| formula | symmetry | functional | result |
|---|---|---|---|
| hexagonal K₃P(10-10)/tetragonal Ba₃SiO₅(001) heterojunction, lattice match 3 | - | ML-r²SCAN+rVV10 with HSE06 band edges | VBO (film − the substrate) 1.4 eV |
| CdLi₄Ge₂S₇ | Cc | ML-r2SCAN | hole mass 1.9 m₀ |
| RuY₂B₆ | Pbam | ML-r2SCAN | estimated energy band gap 0.0 eV |
| Co₂Sc₂Sr₄S₅O₅ | P2₁ | ML-r²SCAN+U | bulk modulus B 72 GPa |